# Neural-network predictions for possibly hypothetical materials

Sr2NiWO6 (space group #87), strontium vacancy diffusion, ion charge: 2, path: the easiest; ML-r2SCAN on a learned potential's paths; migration barrier: 2.98 eV